Machine-learning estimates, not calculations

compound  functional  remark  ideal work of separation [J/m²]
hexagonal PtSn(10-10)/fcc platinum(100)  ML-r2SCAN+rVV10  -  3.17
fcc cobalt(100)/orthorhombic indium phosphate (010)  ML-r2SCAN+rVV10  this method failed a lab check: work of separation  1.16
rhombohedral Bi4Se3(0001)/trigonal CaO2H2(0001)  ML-r2SCAN+rVV10  this method failed a lab check: work of separation  0.24
Fm-3m TiN(100) on P63mc KSnAs(10-10)  ML-r2SCAN+rVV10  this method failed a lab check: work of separation  0.67
Fm-3m Cu(110) on P4/mmm TiAlN2(110) [rock salt (100)]  ML-r2SCAN+rVV10  -  1.79
P3m1 CuScS2(11-20) on Fdd2 Ba3P4(110)  ML-r2SCAN+rVV10  -  1.05
Pm-3m TmTl(111) on Ibam Ti6Ge5(110)  ML-r2SCAN+rVV10  -  2.56
I4/mmm Ca4P2O(101) on P3121 BeF2(10-10)  ML-r2SCAN+rVV10  -  1.13
orthorhombic BaAg2(011)/tetragonal Nb3B2(100)  ML-r2SCAN+rVV10  -  2.03
olivine-type beryllium aluminate (101)/orthorhombic perovskite sodium magnesium fluoride (010)  ML-r2SCAN+rVV10  -  1.94
rhombohedral PtTe(0001)/fcc palladium(111)  ML-r2SCAN+rVV10  -  2.18
cubic SrPd2(111)/trigonal SrMg2Bi2(0001)  ML-r2SCAN+rVV10  this method failed a lab check: work of separation  1.34
monoclinic niobium diantimonide (20-1)/orthorhombic zinc silicon nitride (010)  ML-r2SCAN+rVV10  this method failed a lab check: work of separation  0.97
hexagonal cobalt(0001)/orthorhombic thallium fluoride (100)  ML-r2SCAN+rVV10  this method failed a lab check: work of separation  0.88
orthorhombic scandium monosilicide (010)/trigonal Hf2N2S(0001)  ML-r2SCAN+rVV10  this method failed a lab check: work of separation  1.55
Pm-3m ScPt3(100) on Pm-3n Mo3Si(100)  ML-r2SCAN+rVV10  -  4.36
C49 zirconium disilicide (010)/fcc cobalt(100)  ML-r2SCAN+rVV10  -  4.94
fcc copper(110)/tetragonal Ba2TiSi2O8(110)  ML-r2SCAN+rVV10  this method failed a lab check: work of separation  1.26
L12 VIr3(111)/fcc copper(111)  ML-r2SCAN+rVV10  -  3.99
hafnium(0001) deposited on dimolybdenum nitride (100)  ML-r2SCAN+rVV10  this method has passed no lab check, and failed one on pairs that react  4.24
rhombohedral Bi3Se4(0001)/cubic gallium nitride (110)  ML-r2SCAN+rVV10  this method failed a lab check: work of separation  0.38
cubic TiIr3(100)/A15 Nb3Au(100)  ML-r2SCAN+rVV10  -  5.32
tetragonal TaMoN(001)/fcc cobalt(100)  ML-r2SCAN+rVV10  -  2.59
hexagonal titanium diboride (10-12)/cubic indium phosphide (100)  ML-r2SCAN+rVV10  this method failed a lab check: work of separation  2.88
P-6m2 ZrTe(11-20) on R-3m Ca2AsI(0001)  ML-r2SCAN+rVV10  this method failed a lab check: work of separation  0.46
C15 YRh2(100)/B2 HoMg(100)  ML-r2SCAN+rVV10  -  3.6
marcasite-type nickel diantimonide (101)/tetragonal tungsten monoboride (112)  ML-r2SCAN+rVV10  -  1.99
orthorhombic V2MoO8(010)/monoclinic aluminum niobate (001)  ML-r2SCAN+rVV10  -  1.6
cubic YIr2(111)/cubic TiRu(100)  ML-r2SCAN+rVV10  -  4.17
bcc lithium(100)/trigonal gallium arsenate (01-12)  ML-r2SCAN+rVV10  this method failed a lab check: work of separation  2.76
P63/mmc Ho(10-10) on Ibam V6Si5(011)  ML-r2SCAN+rVV10  -  3.33
fcc palladium(110)/monoclinic gallium(III) selenide (010)  ML-r2SCAN+rVV10  this method failed a lab check: work of separation  2.13